Properties predicted by machine learning for possibly hypothetical materials (not simulated directly).

We ran ML-r2SCAN on Ge1 N2 Sr2 in P42/mbc, No. 135 and found that its imaginary dielectric function ε2 (interband only) at 0.5 eV is 4.52.
We ran ML-r2SCAN on C3 Ni1 Se1 Te1 Y6 in P-62m, No. 189 and found that its imaginary dielectric function ε2 (interband only) at 0.5 eV is 13.5.